Surrogate-model predictions

Zinc diffusing interstitially in Si₃N₄ in P6₃/m (β-phase, doubly positive) was studied in surrogate HSE06, where its migration barrier equals 0.09 eV.

Within estimated r²SCAN, vacancy-mediated gallium diffusion on the oxygen sublattice in LiTaO₃ in R3c (rhombohedral, singly negative) is found to have a migration barrier of 3.26 eV.

Se migration by the vacancy mechanism in GeO2 in P3121 (α-quartz, on O's site, paired with a vacancy of O, charge +2) was studied in estimated r²SCAN, where its migration barrier equals 2.93 eV.

Within estimated r²SCAN, Hf migration by the vacancy mechanism in NiSi in Pnma (orthorhombic, on Si's site, paired with a vacancy of Si) is found to have a migration barrier of 1.9 eV.

Within surrogate HSE06, iron diffusing interstitially in HfZrO₄ in Pc (ordered ferroelectric, triply positive) is found to have a migration barrier of 2.57 eV.

Within ML-predicted HSE06, Co migration by the interstitial mechanism in ZrO2 in P42/nmc (tetragonal, charge +3) is found to have a migration barrier of 2.35 eV.

Within estimated HSE06, boron diffusing interstitially in InGaAs₂ in P4̄m2 (ordered zinc-blende, singly negative) is found to have a migration barrier of 1.08 eV.

Palladium diffusing interstitially in Al₂O₃ in C2/m (θ-phase, singly positive) was studied in ML-r²SCAN, where its migration barrier equals 0.36 eV.

Within ML-predicted r²SCAN, vacancy-mediated niobium diffusion on the tantalum sublattice in TaC in Fm3̄m (rock-salt) is found to have a migration barrier of 5.07 eV.

Within surrogate r²SCAN, Br migration by the interstitial mechanism in YF3 in Pnma (orthorhombic, charge +3) is found to have a migration barrier of 1.52 eV.

Within ML-HSE06, bromine diffusing interstitially in WS₂ in P6₃/mmc (bulk 2H, singly negative) is found to have a migration barrier of 1.06 eV.

H migration by the interstitial mechanism in In2O3 in Ia-3 (bixbyite, charge -1) was studied in estimated r²SCAN, where its migration barrier equals 1.43 eV.

Within ML-predicted r²SCAN, vacancy-mediated manganese diffusion on the titanium sublattice in TiO₂ in P4₂/mnm (rutile, triply negative) is found to have a migration barrier of 2.08 eV.

Within ML-estimated r²SCAN, N migration by the interstitial mechanism in MgO in Fm-3m (rock-salt, charge -3) is found to have a migration barrier of 1.82 eV.

Ti migration by the interstitial mechanism in WSe2 in P63/mmc (bulk 2H, charge 0) was studied in ML-predicted HSE06, where its migration barrier equals 1.48 eV.

Tungsten diffusing interstitially in ZnSe in F4̄3m (zinc-blende, singly positive) was studied in surrogate r²SCAN, where its migration barrier equals 0.96 eV.

Beryllium diffusing interstitially in Sc₂O₃ in Ia3̄ (bixbyite, doubly positive) was studied in ML-estimated r²SCAN, where its migration barrier equals 1.75 eV.

Vacancy-mediated bismuth diffusion on the carbon sublattice in SiC in P6₃mc (4H, singly negative) was studied in ML-estimated HSE06, where its migration barrier equals 5.49 eV.

Aluminum diffusing interstitially in ZnS in F4̄3m (zinc-blende, singly negative) was studied in ML-estimated r²SCAN, where its migration barrier equals 1.07 eV.

Within surrogate r²SCAN, rhenium diffusing interstitially in AlN in P6₃mc (wurtzite, triply positive) is found to have a migration barrier of 2.25 eV.

Within ML-estimated r²SCAN, vacancy-mediated arsenic diffusion on the gallium sublattice in Ga₂O₃ in C2/m (β-phase, singly negative) is found to have a migration barrier of 3.25 eV.

Within estimated r²SCAN, ruthenium diffusing interstitially in InP in F4̄3m (zinc-blende, doubly positive) is found to have a migration barrier of 1.37 eV.

Within estimated r²SCAN, vacancy-mediated phosphorus diffusion on the tungsten sublattice in W in Im3̄m (bcc) is found to have a migration barrier of 1.93 eV.

Scandium diffusing interstitially in ZnTe in F4̄3m (zinc-blende, triply positive) was studied in ML-r²SCAN, where its migration barrier equals 1.14 eV.

Within surrogate r²SCAN, manganese diffusing interstitially in GaP in F4̄3m (zinc-blende, singly positive) is found to have a migration barrier of 0.58 eV.